{"compound": "rhombohedral Hf2Fe9Ge8", "space_group": "R-3m, rhombohedral", "method": "ML-r²SCAN", "density of states at the Fermi energy [per eV per atom]": 0.325}
{"compound": "orthorhombic Sc2Ni2Hg", "space_group": "Cmmm, orthorhombic", "method": "ML-r²SCAN", "density of states at the Fermi energy [per eV per atom]": 0.661}
{"compound": "cubic Ca13Ga7Sb12Ir14Rh12", "space_group": "Im-3m, cubic", "method": "ML-r²SCAN", "density of states at the Fermi energy [per eV per atom]": 0.373}
{"compound": "tetragonal Sc5Ru4Ga", "space_group": "P4/mmm, tetragonal", "method": "ML-r²SCAN", "density of states at the Fermi energy [per eV per atom]": 0.580}
{"compound": "La4PdTe3", "space_group": "Cmmm", "method": "ML-r2SCAN+rVV10", "density of states at the Fermi energy [per eV per atom]": 0.673}
{"compound": "hexagonal Ba21Fe2Pt8O43", "space_group": "P63/mmc, hexagonal", "method": "ML-r²SCAN", "density of states at the Fermi energy [per eV per atom]": 0.355}
{"compound": "tetragonal Th3Cd4Fe6Ag2", "space_group": "I4/mmm, tetragonal", "method": "ML-r²SCAN", "density of states at the Fermi energy [per eV per atom]": 0.659}
{"compound": "tetragonal Rh2MoIn", "space_group": "I4/mmm, tetragonal", "method": "ML-r²SCAN", "density of states at the Fermi energy [per eV per atom]": 0.598}
{"compound": "tetragonal ScMg2Au3", "space_group": "P4/mmm, tetragonal", "method": "ML-r²SCAN", "density of states at the Fermi energy [per eV per atom]": 0.390}
{"compound": "hexagonal Y3Al3Ir2Ge", "space_group": "P-62m, hexagonal", "method": "ML-r²SCAN", "density of states at the Fermi energy [per eV per atom]": 0.421}
{"compound": "trigonal Y6MgZn", "space_group": "P-3, trigonal", "method": "ML-r²SCAN", "density of states at the Fermi energy [per eV per atom]": 0.94}
{"compound": "Ca2NbIr3", "space_group": "Immm", "method": "ML-r²SCAN", "density of states at the Fermi energy [per eV per atom]": 0.476}
{"compound": "YPt3Al2", "space_group": "P63/mmc", "method": "ML-r²SCAN", "density of states at the Fermi energy [per eV per atom]": 0.267}
{"compound": "triclinic Sr2Ge3", "space_group": "P-1, triclinic", "method": "ML-r²SCAN", "density of states at the Fermi energy [per eV per atom]": 0.283}
{"compound": "Ni2VSe4", "space_group": "P-42m", "method": "ML-r2SCAN+rVV10", "density of states at the Fermi energy [per eV per atom]": 0.277}
{"compound": "Mg8ZrAlTe4Se2", "space_group": "I222", "method": "ML-r²SCAN", "density of states at the Fermi energy [per eV per atom]": 0.146}
{"compound": "tetragonal Ti4MoNi3", "space_group": "P4/mmm, tetragonal", "method": "ML-r²SCAN", "density of states at the Fermi energy [per eV per atom]": 0.98}
{"compound": "hexagonal AgAuNi", "space_group": "P63/mmc, hexagonal", "method": "ML-r²SCAN", "density of states at the Fermi energy [per eV per atom]": 0.470}
{"compound": "tetragonal CoRhIrPt2", "space_group": "I4mm, tetragonal", "method": "ML-r²SCAN", "density of states at the Fermi energy [per eV per atom]": 0.97}
{"compound": "Au3Pt12Sn", "space_group": "P4/mmm", "method": "ML-r²SCAN", "density of states at the Fermi energy [per eV per atom]": 0.98}
{"compound": "tetragonal Ca2In8Bi", "space_group": "P4/mmm, tetragonal", "method": "ML-r²SCAN", "density of states at the Fermi energy [per eV per atom]": 0.450}
{"compound": "orthorhombic La2Au3As3", "space_group": "Pmmn, orthorhombic", "method": "ML-r²SCAN", "density of states at the Fermi energy [per eV per atom]": 0.108}
{"compound": "orthorhombic Zr8Ta8Ti2BiTe17", "space_group": "Imm2, orthorhombic", "method": "ML-r²SCAN", "density of states at the Fermi energy [per eV per atom]": 0.292}
{"compound": "tetragonal Mg4Al3Ga", "space_group": "P4/mmm, tetragonal", "method": "ML-r²SCAN", "density of states at the Fermi energy [per eV per atom]": 0.346}